Neural-network predictions for materials that may not exist (not first-principles results)

ML-HSE06 gives oxygen-site chlorine (ClO) in foordite (SnNb₂O₆) (remark: further charges may be stable) an ε(+/0) − Ev of 2.1 eV.
ML-r²SCAN with HSE06 band edges gives magnesium-site aluminum (AlMg) in Mg₃N₂ (No. 206) (remark: further charges may be stable) an ε(+/0) − Ev of 2.7 eV.